Estimates, from a fitted model

Columns: ML-estimated fundamental gap [eV]; ML-estimated melting point [K]; ML-estimated volume per atom [Å³]; ML-estimated characteristic Debye temperature [K]
CsScTe2: 1.8 1462 36 177
Cd0.1Hg0.9Cr2S4: 1.4 1483 19.1 247
Ag2PdSe10: 1.1 700 24 175
Si2TeF6: 5.2 532 18.7 211
Gd3.2Nd0.8GaSbS9: 2.2 1466 22 268
BaCu1.22Tl0.78SiSe4: 2.1 1121 26 199
SrCdZr0.03Ge0.97S4: 3.1 1280 24 255
Bi9S5.3Se0.7O7.5: 1.4 1066 19.6 206